Approximate values from a learned model for real and hypothetical materials (not first-principles results).

With ML-HSE06, we obtain for orthorhombic FrSnH3 (space group Pmn21, no. 31) an estimated bandgap energy of 2.29 eV. With ML-HSE06, we obtain for Rb3Tb(AsO4)2 (space group P-3m1) (remark: 4f levels left out) an estimated bandgap energy of 5.83 eV. Calculations on Li2PtSi2O7 (space group P-1) with ML-HSE06 yield an estimated bandgap energy of 3.59 eV. Calculations on monoclinic CsNbSF4 (space group C2, no. 5) with ML-G0W0 with spin-orbit coupling yield an estimated bandgap energy of 6.09 eV. With ML-HSE06, we obtain for triclinic La8Sc7AlO24 (space group P-1, no. 2) an estimated bandgap energy of 5.87 eV. With ML-HSE06, we obtain for monoclinic ScPtO2 (space group C2/m, no. 12) an estimated bandgap energy of 0.67 eV. Calculations on NaMgSb (space group P4/nmm) with an ML model of an optimally tuned hybrid yield an estimated bandgap energy of 1.86 eV. With ML-HSE06 with spin-orbit coupling, we obtain for monoclinic SnTeSe (space group P21/m, no. 11) an estimated bandgap energy of 0.00 eV. With ML-HSE06, we obtain for tetragonal CaVSb (space group P4/nmm, no. 129) an estimated bandgap energy of 0.00 eV. Calculations on monoclinic Na2ZnSnTeS3 (space group P2, no. 3) with ML-GW (G0W0@r2SCAN) yield an estimated bandgap energy of 2.98 eV. With ML-HSE06, we obtain for orthorhombic CsK2LiGe4 (space group Pnma, no. 62) an estimated bandgap energy of 1.75 eV. Calculations on trigonal BaInSnCl (space group P3m1, no. 156) with ML-HSE06 yield an estimated bandgap energy of 0.45 eV. Calculations on TlSrHfSbO6 (space group F-43m) with ML-HSE06 yield an estimated bandgap energy of 3.56 eV. With ML-HSE06, we obtain for orthorhombic BaSn2IF5 (space group Pmma, no. 51) an estimated bandgap energy of 3.26 eV. With ML-HSE06, we obtain for triclinic SbAsSr2F6 (space group P-1, no. 2) an estimated bandgap energy of 2.02 eV. Calculations on rhombohedral KZr4Te8 (space group R-3m, no. 166) with ML-HSE06 yield an estimated bandgap energy of 0.00 eV. Calculations on monoclinic PbGe2O4 (space group C2/m, no. 12) with ML-HSE06 yield an estimated bandgap energy of 3.07 eV. Calculations on monoclinic Cr3Te3Mo4O30 (space group P2/c, no. 13) with ML-HSE06 yield an estimated bandgap energy of 2.99 eV. With ML-DD-r2SCANH with spin-orbit coupling, we obtain for orthorhombic Sc7CuSiO14 (space group Pna21, no. 33) an estimated bandgap energy of 2.92 eV. With ML-HSE06, we obtain for Ra18Zr2Sc6Nb6O5 (space group P2/m) an estimated bandgap energy of 0.00 eV. With ML-HSE06, we obtain for trigonal NaMgAlH6 (space group P321, no. 150) an estimated bandgap energy of 4.37 eV. Calculations on ThHf2O6 (space group P-31m) with ML-G0W0 with spin-orbit coupling yield an estimated bandgap energy of 6.91 eV. Calculations on cubic barium molybdate (space group F23, no. 196) with ML-G0W0 with spin-orbit coupling yield an estimated bandgap energy of 7.19 eV. Calculations on triclinic SbTe2O6 (space group P-1, no. 2) with ML-HSE06+D3 yield an estimated bandgap energy of 2.97 eV.